At the ML-hybrid DFT (HSE06) level, non-crystalline La0.69Si0.27Ta0.04O0.908N0.511 (remark: a learned potential made the glass) shows a predicted gap with tail states of 3.6 eV.
At the ML-r2SCAN+rVV10 level, non-crystalline Al0.52B0.26Si0.22O0.962N0.432 (remark: a learned potential made the glass) shows a formation energy of -2.4 eV/atom.
At the ML-DFT (r2SCAN) level, ZnPtTa4 [P4/mmm] shows a plasma frequency of 4.8 eV.
At the ML-r2SCAN+rVV10 level, neutral Vac_Cs in ZnTbCsSe3 [Cmcm] (Cs-rich regime) shows a formation energy of 4.3 eV.
According to ML-DFT-LDA, SnScErS5 [Imm2] has a bulk modulus of 59 GPa.
According to ML-r2SCAN+rVV10, AuSO3 [P-1] has a mean lattice thermal conductivity with one isotope of each element at 300 K by the Boltzmann equation in r2SCAN of 2.1 W/(m K).
According to ML-r2SCAN+rVV10, the (110) surface of CdCu4S2O11 [C2] has a surface energy of 0.7 J/m².
At the ML-DFT (r2SCAN) level, BiOsO4 [Pnna] shows a mean linear thermal expansion at 300 K of 4 ppm/K.
At the ML-r2SCAN+rVV10 level, Cu2GaAlZr10Te2O2 [P4/nmm] shows a bulk modulus of 120 GPa.
At the ML-r2SCAN+rVV10 level, ScAgSe2 [R3m] shows a predicted band gap of 1.1 eV.
According to ML-DFT (r2SCAN), CuLa3O2Te3 [Pnma] has an electronic permittivity of 9.
At the ML-DFT (r2SCAN) level, AlAu2Cu3 [Pnma] shows a predicted band gap of 0.0 eV.
At the ML-HSE06+SOC level, the interface of In0.5625Ga0.4375As0.6875Sb0.3125 with In0.6875Ga0.3125As, strained to In0.6875Ga0.3125As (001) (remark: this method failed a lab check) shows a hole barrier from the first layer into the second of 0.3 eV.
According to ML-r2SCAN with HSE06 band edges, ZrW2 on Ge(001) (remark: this method failed a lab check) has an electron barrier of 0.4 eV.
At the ML-r2SCAN+rVV10 level, In5Cl9(10-11) on top of Al(111), fit 3 (remark: this method failed a lab check) shows a work of separation of 0.4 J/m².
At the ML-DFT (r2SCAN) level, LaCu2 on Si(111), with segregated N shows an interface energy of -1.0 J/m².
At the ML-DFT (r2SCAN) level, ordered Ba0.5Sr0.5In2 [Imm2] shows a formation energy of -0.6 eV per atom.
According to ML-DFT (r2SCAN), Zr5Te4 on AlGaN2(10-10) has an interface energy of 0.6 J/m².
At the ML-hybrid DFT (HSE06) level, non-crystalline Ti0.48Si0.33Y0.19O1.385N0.346 (remark: a learned potential made the glass) shows a predicted gap with tail states of 3.4 eV.
At the ML-r2SCAN+rVV10, without spin-orbit coupling, over all directions level, In2Na2GeS6 [Cm] shows a mean electron effective mass of 0.4 electron masses.
According to ML-DFT (r2SCAN), Hg in the Cu matrix (T = 850 K) has a free energy of segregation to grain boundaries of -0.5 eV.
At the ML-r2SCAN on a learned potential's paths level, diffusion of interstitial tellurium in Mn3Te4 [Fd-3m] (path: the easiest) shows a migration barrier of 0.2 eV.
At the ML-r2SCAN+rVV10 with HSE06 band edges level, TiP2S6(100) covered by Zr3GeO8(001) shows a valence offset (film less substrate) of -2.0 eV.
At the ML-DFT (r2SCAN) level, FeTiS [F-43m] shows a mean linear thermal expansion at 300 K of 8 ppm/K.
According to ML-DFT (PBEsol), the (001) surface of Mg5Al17 [P2/m] has a surface energy of 0.8 J/m².
According to ML-hybrid DFT (HSE06), Ni_Co in CoInNa2S4 [I-4] (remark: further charges may be stable) has a transition level above valence band (+1/0) of 0.3 eV.
At the ML model of a dielectric-dependent hybrid+SOC level, the interface of β-Al0.75In0.5Ga0.75O3 with β-AlIn0.25Ga0.75O3, strained to β-AlGaO3 (−201) (remark: this method failed a lab check) shows an electron barrier from the first layer into the second of 0.5 eV.
At the ML-r2SCAN+rVV10 level, C11H10Br2O2 [P-1] shows a predicted band gap of 3.2 eV.
At the ML-r2SCAN+rVV10 with HSE06 band edges level, Ag(111) on a SnSe(010) [Cmcm] substrate (remark: this method failed a lab check) shows an electron barrier of 0.1 eV.
At the ML-DFT (r2SCAN) level, Mg2SeO3F2 [Pnma] shows a static dielectric constant of 6.3.
At the ML-DFT (r2SCAN) level, amorphous SiO2/HfO2 with an oxide layer of 50% Be and 50% Gd, at 3.6×10¹⁴ cations/cm² (remark: a learned potential made the glass; this method failed a lab check; the HfO2 is largely crystalline) shows a threshold shift of -0.23 V.
According to ML-DD-RSH-CAM, Cu_Sr in ZnSrPF [P4/nmm] (remark: further charges may be stable) has a transition level above valence band (0/-1) of 0.5 eV.